Estimates, from a fitted model

Columns: ML-estimated Young's modulus [GPa]; ML-estimated bulk modulus [GPa]
Tb0.667Yb0.667Lu0.667Si1.8Ge0.2O7 is 190 154
In8C3N4 is 140 112
RbLi7Zr7.99Y0.01 is 37 31.6
LuAu6 is 100 139
CeCo2Ni4Ge4 is 180 141
Gd2SrSc2O7 is 200 151
Er0.667Yb0.667Lu0.667Si1.75Ge0.25O7 is 200 156
Pt5H9 is 110 148
C8Ni11Pb3 is 140 149
Ta0.88V0.12C is 516 341
Ti0.66Ta0.33V0.01C0.9S0.1 is 410 238
Nb6AlSiC4 (space group P63/mmc) is 320 209
AlNZr2 MAX phase is 240 156
Y4C3 (space group I-43d, cubic) is 90 89
Ti0.64Mo0.36C is 500 275
Mg1.98Li0.02Ge0.94Sn0.06 is 100 53
Ta2Rh0.4Ni0.6 is 250 231
AlO12 is 26 13.2
Li0.75Na0.25 is 7.5 10.3
C0.6525HfTe0.2175 is 260 173
Se5Sb4 is 43 36.0
MgPr2Sn2 is 90 57
ReNb16B24 is 500 277
Nb0.82Sn0.18 is 140 168